LaGa2 contact on diamond(001) | ML-r2SCAN with HSE06 band edges (remark: this method failed a lab check) | Schottky barrier to the conduction band: 4.24 eV
GaSb/In0.125Al0.6875Ga0.1875Sb heterostructure, strained to In0.0625Ga0.9375Sb (001) | ML-HSE06 + SOC (remark: this method failed a lab check) | CBM of In0.125Al0.6875Ga0.1875Sb relative to GaSb: 0.49 eV
amorphous Ge27As35Te38 | ML-r2SCAN with HSE06's shift (remark: a learned potential made the glass; this method failed a lab check) | predicted Tauc gap energy E_T: 0.60 eV
amorphous Sr56Ta44 oxide | ML-r2SCAN+rVV10 (remark: a learned potential made the glass) | elastic modulus (E): 64 GPa
gadolinium gold oxide Gd3Au5O12 (space group No. 15) | ML-r2SCAN | electron effective mass m*: 2.59 m_0
barium rhodium silicide Ba3Rh7Si2 (space group No. 166) | ML-r2SCAN | ρ(300 K): 57 μΩ cm
YAgCl4 (space group P1) | ML-HSE06 | predicted band gap E_g: 4.60 eV
scandium niobium nitride Sc8Nb10N21 (space group No. 8) | ML-r2SCAN | bulk modulus K: 249 GPa
InSb channel with an a-Al0.7Nb0.3O1.8 dielectric | ML-r2SCAN with hybrid band edges (remark: a learned potential made the glass; this method failed a lab check) | conduction-band offset ΔE_c (Al0.7Nb0.3O1.8 minus InSb): 2.57 eV
cubic PbSe(111)/monoclinic CaTiSiO5(100) | ML-r2SCAN+rVV10 with HSE06 band edges | VBM of PbSe relative to CaTiSiO5: 4.05 eV
BaAuZn2 intermetallic (space group No. 63), point defect V_Ba (q = 0), Ba-rich | ML-r2SCAN | E_form: 2.48 eV
lead aluminum sulfide PbAl2S4 (space group No. 12) | ML-r2SCAN | predicted band gap E_g: 1.99 eV
cerium bromide (space group No. 176) | ML-r2SCAN+U and HSE06 | total (electronic + ionic) dielectric constant: 10.5
Ag₂DyGaO₄ (space group P3̄m1), Ag antisite on the Dy site | ML-r2SCAN with HSE06 band edges (remark: further charges may be stable; 4f levels left out) | (0/1+) thermodynamic transition level above the valence band edge: 0.62 eV
Cr3Ti on an a-Al2O3 substrate, with 4.5 O/nm² at the interface | ML-r2SCAN (remark: a learned potential made the glass; this method failed a lab check) | eWF: 4.16 eV
CrFGeO3 (space group No. 9) | ML-r2SCAN+U | predicted band gap E_g: 2.84 eV